{"formula": "amorphous Lu80Hf20 oxide", "xc": "ML-r2SCAN+rVV10", "remark": "a learned potential made the glass", "formation energy per atom [eV atom⁻¹]": -3.73}